These calculated values have been blurred a little, so none is exact.

With approximate r2SCAN+rVV10 with HSE06 band edges, the ΔEc (CH relative to BiOCl) for CH on BiOCl is about 3.7 eV.
For the ΔEc (GaS relative to WSi₂N₄) for the GaS/WSi₂N₄ vdW heterojunction, the approximate r2SCAN+rVV10 with HSE06 band edges value is -0.27 eV.
For the ΔEc (Mo₀.₇₅W₀.₂₅S₂ relative to PtSeTe) for the MoₓW₁₋ₓS₂ (x = 0.75)/PtSeTe vdW heterojunction, the approximate r2SCAN+rVV10 with HSE06 band edges value is about -0.1 eV.
The approximate r2SCAN+rVV10 with HSE06 band edges value of the ΔEc (BiOCl relative to PtSeTe) for the BiOCl/PtSeTe vdW heterojunction is about -0.72 eV.
Based on approximate r2SCAN+rVV10 with HSE06 band edges, the ΔEc (BiOCl relative to SiH) for the BiOCl/SiH vdW heterojunction is estimated at about -2.1 eV.
When the GeH/SnS vdW heterojunction is treated with approximate r2SCAN+rVV10 with HSE06 band edges, the ΔEc (GeH relative to SnS) is -0.55 eV.
For a system consisting of MgI2 on HfS2, the approximate r2SCAN+rVV10 with HSE06 band edges ΔEc (MgI₂ relative to HfS₂) is about 2.05 eV.
